InGaS3 (indium gallium sulfide) (space group Cc, monoclinic)
functional: ML-r2SCAN and r2SCAN+rVV10
static dielectric constant: 9.4

HfRu on Ge(001)
functional: ML-r2SCAN with HSE06 band edges
remark: this method failed a lab check
electron barrier: 0.47 eV

SrMgLaBiO6 (space group P2_1, monoclinic)
functional: ML-r2SCANh
electronic permittivity: 4.17

intermetallic La3TbGa6Sn4 (space group Pmm2, orthorhombic), (001) slab
functional: ML-r2SCAN meta-GGA
surface energy: 0.76 J/m2

Hf(0001)–GaTe monolayer interface
functional: ML-r2SCAN+rVV10
unrelaxed work of separation: 1.83 J/m²

amorphous Al78Te11Ga11 oxide
functional: ML-r2SCAN+rVV10
remark: a learned potential made the glass
Young's modulus: 138 GPa

amorphous SiO2/HfO2 with an oxide layer of 75% Ra and 25% Ce
functional: ML-r2SCAN meta-GGA
remark: a learned potential made the glass; this method failed a lab check; the HfO2 is largely crystalline
threshold shift: -0.909 V

Al(110)–WSSe monolayer (Se side down) interface
functional: ML-r2SCAN+rVV10
unrelaxed work of separation: 0.48 J/m²